# ML estimates for known or invented materials

When a nitrogen substitutional on sulfur (N_S) in CZGeS (Cu2ZnGeS4) [Pmn21] is calculated with ML-DD-RSH-CAM (remark: further charges may be stable), the (1−/0) level relative to the valence band maximum is 1.34 eV.
We ran ML-DD-RSH-CAM on a vanadium substitutional on Mg in rhombohedral Ba$_2$Mg(BO$_3$)$_2$ [R$\bar{3}$m] (remark: further charges may be stable) and found that its (1−/0) level relative to the valence band maximum is 6.39 eV.
When Li vacancy in Li4SrAs2 [R-3m] is calculated with ML-r2SCAN with HSE06 band edges (remark: further charges may be stable), the (1−/0) level relative to the valence band maximum is 0.02 eV.
We ran ML-HSE06 on a Nb-on-Cs antisite defect in cubic Cs$_3$NbO$_4$ [I$\bar{4}$3m] (remark: further charges may be stable) and found that its (1−/0) level relative to the valence band maximum is 4.79 eV.
When Cl on O's site in AlTaO4 [Pbcn] is calculated with ML-HSE06 (remark: further charges may be stable), the (1−/0) level relative to the valence band maximum is 4.86 eV.
When interstitial N in C10H12N2 [R-3m] is calculated with ML-HSE06 (remark: further charges may be stable), the (1−/0) level relative to the valence band maximum is 2.86 eV.
When a Fe substitutional on Mg in orthorhombic MgGa$_2$O$_4$ [Imma] is calculated with ML-r2SCAN with HSE06 band edges (remark: further charges may be stable), the (1−/0) level relative to the valence band maximum is 4.93 eV.
We ran ML-HSE06 on a Zr-on-Sr antisite defect in orthorhombic SrZr$_2$O$_5$ [Cmcm] (remark: further charges may be stable) and found that its (1−/0) level relative to the valence band maximum is 5.22 eV.
When Ga on B's site in Na3BP2 [P21/c] is calculated with ML-r2SCAN with HSE06 band edges (remark: further charges may be stable), the (1−/0) level relative to the valence band maximum is 1.96 eV.
When a vanadium substitutional on K in rhombohedral KYSe$_2$ [R$\bar{3}$m] is calculated with ML-r2SCAN with HSE06 band edges (remark: further charges may be stable), the (1−/0) level relative to the valence band maximum is 2.54 eV.
We ran ML-HSE06 on Sc on Lu's site in LuScAl2O6 [Ibca] (remark: further charges may be stable) and found that its (1−/0) level relative to the valence band maximum is 5.67 eV.
When a N substitutional on S in triclinic TiCd$_5$Ag$_2$SeS$_7$ [P$\bar{1}$] is calculated with ML-DD-RSH-CAM (remark: further charges may be stable), the (1−/0) level relative to the valence band maximum is 0.50 eV.
When a Ru substitutional on In in monoclinic InAl$_3$N$_4$ [Cm] is calculated with ML-HSE06 (remark: further charges may be stable), the (1−/0) level relative to the valence band maximum is 3.01 eV.
When a Sb vacancy defect in cubic Na$_3$Al$_3$Sb$_4$ [I$\bar{4}$3d] is calculated with ML-r2SCAN with HSE06 band edges (remark: further charges may be stable), the (1−/0) level relative to the valence band maximum is 0.76 eV.
When an Ag-on-In antisite defect in tetragonal AgIn$_2$AsSe$_2$ [I$\bar{4}$m2] is calculated with ML-HSE06 (remark: further charges may be stable), the (1−/0) level relative to the valence band maximum is 0.19 eV.
When a N substitutional on S in monoclinic Sc$_2$TiS$_4$ [C2/m] is calculated with ML-r2SCAN with HSE06 band edges (remark: further charges may be stable), the (1−/0) level relative to the valence band maximum is 0.11 eV.